ML-r2SCAN+U gives tetragonal Ra2ZnUO6 (I4/mmm) a magnon bandwidth of 5.5 meV.
ML-HSE06+SOC predicts that the interface of In0.25Ga0.75As0.4375P0.5625 with GaAs grown on GaAs(001) has a predicted first layer's gap of 1.60 eV.
ML-HSE06 hybrid DFT gives orthorhombic RbPb2BiO4 (Pmn21) a predicted least direct gap of 2.87 eV.
ML-r2SCAN shifted to the HSE06 gap gives KLiThF6 (P321) a refractive index at 589 nm of 1.48.
ML-r2SCAN meta-GGA gives triclinic MnCoRhCe (P1) a largest spin moment within a sphere of 3.74 μB.
ML-r2SCAN meta-GGA predicts that monoclinic Tb3B5Se12 (P21/m) has an elastic constant (C13) of 31 GPa.
ML-r2SCAN meta-GGA gives orthorhombic Ca6Mg5Sc18Al6Ag4 (Cmmm) a colour CIELAB (L*) of 78.1.
ML-r2SCAN meta-GGA predicts that Ru2MnAl (P4/mmm) has an absorption of a small sphere in water (400 to 700 nm) of 11.5 μm²/μm³.
ML-r2SCAN+SOC predicts that monoclinic In2S5 (C2/c) has a valence spin splitting of 0.00 meV.
ML-r2SCAN meta-GGA predicts that orthorhombic CaRuIn4 (Cmcm) has a reflectance (550 nm) of 57.5 %.
ML-r2SCAN+U shifted to the HSE06 gap gives orthorhombic CaSb2O4 (Pbcm) a refractive index at 589 nm of 2.10.
ML-r2SCAN meta-GGA gives orthorhombic Sc2Au3Cu9 (Cmcm) an interband ε2 (3 eV) of 11.8.